Estimates for ideal, clean interfaces

Formula & Theory & Remark & Work of separation [J m⁻²] \\
\hline
trigonal ZrSe₂(0001) on a tetragonal Cu₂S(102) substrate & estimated r²SCAN+rVV10 & - & 0.58 \\
orthorhombic TiSi(001) on an orthorhombic CaBr₂(010) substrate & estimated r²SCAN+rVV10 & this method failed a lab check: work of separation & 0.69 \\
hexagonal Tm(0001) on a rhombohedral BaSiF₆(112̄0) substrate & estimated r²SCAN+rVV10 & this method failed a lab check: work of separation & 1.17 \\
orthorhombic ThS₂(001) on a rhombohedral Fe₂O₃(0001) substrate & estimated r²SCAN+rVV10 & - & 1.6 \\
Pm-3m HfRu(111) on Pnnm NiSb2(010) & estimated r²SCAN+rVV10 & - & 3.22 \\
orthorhombic PbCl₂(001) on a tetragonal FeGa₃(111) substrate & estimated r²SCAN+rVV10 & - & 0.72 \\
orthorhombic ZrSi(111) on a hexagonal Ta₃AlC₂(0001) substrate & estimated r²SCAN+rVV10 & - & 4.17 \\
cubic CoSi(100) on an orthorhombic Ba₅Sb₄(100) substrate & estimated r²SCAN+rVV10 & this method failed a lab check: work of separation & 1.69 \\